Estimates for ideal, clean interfaces

Pd7Se4(110) deposited on Cd(0001) by ML-predicted r2SCAN+rVV10 → work of separation 1.78 J/m²
PrHg(110) deposited on Li2Se(111) by ML-predicted r2SCAN+rVV10 (remark: this method failed a lab check: work of separation) → work of separation 0.66 J/m²
PdTe(0001) deposited on NbB(111) by ML-predicted r2SCAN+rVV10 → work of separation 3.37 J/m²
TaN(11-20) [P-62m] deposited on cubic ZnS(110) by ML-predicted r2SCAN+rVV10 (remark: this method failed a lab check: work of separation) → work of separation 0.35 J/m²
Pm-3m NiAl(110) on Fm-3m Al(110) by ML-predicted r2SCAN+rVV10 → work of separation 2.92 J/m²
BaB2O4(11-20) deposited on Cs2O(0001) by ML-predicted r2SCAN+rVV10 → work of separation 0.33 J/m²
W-terminated WC(0001)/Sb(0001) interface by ML-predicted r2SCAN+rVV10 (remark: this method has passed no lab check, and failed one on pairs that react) → work of separation 1.91 J/m²
Mo(110) on Y2SiO5(−111) (X2 oxyorthosilicate structure) by ML-predicted r2SCAN+rVV10 (remark: this method failed a lab check: a work of adhesion's change between two substrates) → work of separation 1.37 J/m²
P21/c Pt5Se4(001) on P212121 Rb2S5(001) by ML-predicted r2SCAN+rVV10 (remark: this method failed a lab check: work of separation) → work of separation 0.58 J/m²
hexagonal GaN(11-20) deposited on CeO2(111) by ML-predicted r2SCAN+rVV10 → work of separation 1 J/m²
ThRh3(100) deposited on FeNi3(110) by ML-predicted r2SCAN+rVV10 → work of separation 4.75 J/m²
Nb4AlC3(0001) deposited on YScO3(110) by ML-predicted r2SCAN+rVV10 (remark: this method failed a lab check: work of separation) → work of separation 1.85 J/m²
Mg(0001) deposited on TiO(201) by ML-predicted r2SCAN+rVV10 → work of separation 1.52 J/m²
Fe2B(101) deposited on PtSe2(0001) by ML-predicted r2SCAN+rVV10 → work of separation 1.54 J/m²
W(110) on GeO2(0001) (quartz structure) by ML-predicted r2SCAN+rVV10 (remark: this method failed a lab check: a work of adhesion's change between two substrates) → work of separation 0.74 J/m²
YMg(110) deposited on Mo3B2(201) by ML-predicted r2SCAN+rVV10 → work of separation 3.25 J/m²
tetragonal BaTiO3(100) deposited on orthorhombic SrZrO3(101) by ML-predicted r2SCAN+rVV10 → work of separation 3.05 J/m²
Co2MnSi(111) deposited on InN(10-10) by ML-predicted r2SCAN+rVV10 (remark: this method failed a lab check: work of separation) → work of separation 2.7 J/m²
Pm-3m ErMg(100) on P-31c Ti6O(0001) by ML-predicted r2SCAN+rVV10 → work of separation 2.98 J/m²
Pnnm FeSe2(001) on I4122 CdAs2(110) by ML-predicted r2SCAN+rVV10 → work of separation 0.92 J/m²
Y2O3(110)/Nb(110) interface by ML-predicted r2SCAN+rVV10 (remark: this method failed a lab check: a work of adhesion's change between two substrates) → work of separation 1.67 J/m²
Sb(0001) deposited on PdGe(011) by ML-predicted r2SCAN+rVV10 → work of separation 0.78 J/m²
Pd(111) deposited on Mo2B(211) by ML-predicted r2SCAN+rVV10 → work of separation 4.68 J/m²
P63/mmc Zr(0001) on Pnna SnWO4(010) by ML-predicted r2SCAN+rVV10 (remark: this method failed a lab check: work of separation) → work of separation 2.08 J/m²
Li2S(110) deposited on SiO2(100) [P41212] by ML-predicted r2SCAN+rVV10 → work of separation 2.05 J/m²
Ti5Se4(110) deposited on CuCrO2(1-102) by ML-predicted r2SCAN+rVV10 (remark: this method failed a lab check: work of separation) → work of separation 0.93 J/m²
AlN(10-10) deposited on Sm2O2S(01-11) by ML-predicted r2SCAN+rVV10 → work of separation 1.54 J/m²
Rh2O3(100) deposited on WO3(001) by ML-predicted r2SCAN+rVV10 → work of separation 1.06 J/m²
Pd(111) deposited on ZrSi2(021) by ML-predicted r2SCAN+rVV10 → work of separation 4.29 J/m²
HfTe2(0001) deposited on YPt2(110) by ML-predicted r2SCAN+rVV10 → work of separation 1.07 J/m²
VB(010) deposited on VIr3(100) by ML-predicted r2SCAN+rVV10 → work of separation 6.59 J/m²
Sn(100) deposited on SnTe(100) by ML-predicted r2SCAN+rVV10 (remark: this method failed a lab check: work of separation) → work of separation 0.64 J/m²